| compound | space group | theory | effective mass of electrons [m_0] |
|---|---|---|---|
| Cd(ClO3)2·2H2O | P-1 | ML-r²SCAN+rVV10 | 1.76 |
| yttrium beryllium oxide Y2BeO4 | P21/c | ML-r²SCAN | 1.54 |
| Si4Sn2Bi6S19 | P21/c | ML-r²SCAN+rVV10 | 0.72 |
| SiB2CS2 | R3m | ML-r²SCAN+rVV10 | 0.46 |
| NiGeO4 | Pnma | ML-r²SCAN+rVV10 | 1.70 |
| gallium titanium sulfide Ga4TiS4 | I-42m | ML-r²SCAN | 1.45 |
| Ba3Cd2(PO4)3F | P63/m | ML-r²SCAN | 0.53 |
| TlSO2Br | Pmmn | ML-r²SCAN+rVV10 | 0.99 |
| ScCuSn2P9O27 | Pnma | ML-r²SCAN | 24.1 |
| K2NaH2IO6·4H2O | P-1 | ML-r²SCAN+rVV10 | 0.82 |
| CdP2F8 | C2/m | ML-r²SCAN | 1.15 |
| Hf2OBr8 | Immm | ML-r²SCAN+rVV10 | 2.58 |